Rough figures, taken from calculations and perturbed at random

monoclinic HfO2, Ca substituting for Hf paired with the F_O substitutional defect at nearest-neighbour distance by approximate HSE06 (remark: at or just beyond a band edge in HSE06) -> -1/-2 thermodynamic level (from VBM) 5.54 eV